Estimates, from a fitted model

-- ML-estimated lattice thermal conductivity of C3Cr2Lu2 is 4.81 W m⁻¹ K⁻¹
-- ML-estimated lattice thermal conductivity of EuZn2In2 is 1.18 W m⁻¹ K⁻¹